Estimated by a model fitted to DFT

BeO (0001)A (P6_3mc) covered by Mg (10-10) (P6_3/mmc)
functional: ML-r²SCAN+rVV10
remark: this method failed a lab check: work of separation
work of separation W_sep: 1.56 J/m2

Ta5B6 (010) (Cmmm) covered by Nb4O5 (100) (P4_2/nmc)
functional: ML-r²SCAN+rVV10
work of separation W_sep: 3.86 J/m2

PdSi (011) (Pnma) covered by Ta2C (0001) (P-3m1)
functional: ML-r²SCAN+rVV10
work of separation W_sep: 3.89 J/m2

Cu2GeTe3 (010) (Imm2) covered by TbAs (100) (Fm-3m)
functional: ML-r²SCAN+rVV10
work of separation W_sep: 0.58 J/m2

MoP2 (010) (Cmc2_1) covered by ZrRh3 (100) (Pm-3m)
functional: ML-r²SCAN+rVV10
work of separation W_sep: 4.01 J/m2

Ag3Sn (100) (Pmmn) covered by TbHg (110) (Pm-3m)
functional: ML-r²SCAN+rVV10
work of separation W_sep: 1.9 J/m2

AlInN2 (110) (Pmc2_1) [wurtzite (10-10)] covered by Cr3C2 (001) (Pnma)
functional: ML-r²SCAN+rVV10
remark: this method failed a lab check: work of separation
work of separation W_sep: 3 J/m2

TiCoSb (110) (F-43m) covered by CuAl (001) (C2/m)
functional: ML-r²SCAN+rVV10
remark: this method failed a lab check: work of separation
work of separation W_sep: 2.53 J/m2

P21/m TaSe3(10-1) on P63/mmc Zr2N2S(0001)
functional: ML-r²SCAN+rVV10
remark: this method failed a lab check: work of separation
work of separation W_sep: 0.34 J/m2

Fd-3m YPt2(110) on P63/mmc Zr(0001)
functional: ML-r²SCAN+rVV10
work of separation W_sep: 4.15 J/m2

YNiBi (110) (F-43m) covered by V5Si3 (100) (I4/mcm)
functional: ML-r²SCAN+rVV10
remark: this method failed a lab check: work of separation
work of separation W_sep: 2.7 J/m2

GaSb (100) (F-43m) covered by AuSn (10-11) (P6_3/mmc)
functional: ML-r²SCAN+rVV10
remark: this method failed a lab check: work of separation
work of separation W_sep: 1.16 J/m2

Ta2GaC (0001) (P6_3/mmc) covered by LaCuO3 (11-20) (R-3c)
functional: ML-r²SCAN+rVV10
work of separation W_sep: 5.55 J/m2

ZnF2 (100) (P4_2/mnm) covered by TaMoN (001) (P4/nmm)
functional: ML-r²SCAN+rVV10
remark: this method failed a lab check: work of separation
work of separation W_sep: 1.67 J/m2

Sr3SnO (100) (Pm-3m) covered by Ti5Te4 (100) (I4/m)
functional: ML-r²SCAN+rVV10
work of separation W_sep: 0.71 J/m2

ZrB2 (10-11) (P6/mmm) covered by DyH2 (111) (Fm-3m)
functional: ML-r²SCAN+rVV10
work of separation W_sep: 2.17 J/m2

HfSiO4 (101) (I4_1/amd) covered by YH2 (110) (Fm-3m)
functional: ML-r²SCAN+rVV10
remark: this method failed a lab check: work of separation
work of separation W_sep: 2.14 J/m2

Cs2PtCl6 (110) (Fm-3m) covered by LuRh2 (110) (Fd-3m)
functional: ML-r²SCAN+rVV10
remark: this method failed a lab check: work of separation
work of separation W_sep: 1.78 J/m2

Pr2O2S (0001) (P-3m1) covered by Bi (01-12) (R-3m)
functional: ML-r²SCAN+rVV10
remark: this method failed a lab check: work of separation
work of separation W_sep: 0.47 J/m2

Mg2Sn (111) (Fm-3m) covered by HfSe2 (0001) (P-3m1)
functional: ML-r²SCAN+rVV10
work of separation W_sep: 0.63 J/m2

HfS2 (0001) (P-3m1) covered by Ti2N (110) (P4_2/mnm)
functional: ML-r²SCAN+rVV10
remark: this method failed a lab check: work of separation
work of separation W_sep: 2.41 J/m2

Ba3In2O6 (001) (I4/mmm) covered by CaTiO3 (100) (Pnma)
functional: ML-r²SCAN+rVV10
work of separation W_sep: 0.81 J/m2

TaSe3 (001) (P2_1/m) covered by Zr5Si3 (10-10) (P6_3/mcm)
functional: ML-r²SCAN+rVV10
work of separation W_sep: 2.56 J/m2

BaAgSb (10-10) (P6_3/mmc) covered by PtCoO2 (0001) (R-3m)
functional: ML-r²SCAN+rVV10
remark: this method failed a lab check: work of separation
work of separation W_sep: 2.61 J/m2